{"formula": "Na4MgF6", "sg": "R-3c", "xc": "ML-r2SCAN shifted to the HSE06 gap", "birefringence at long wavelengths": 0.0027}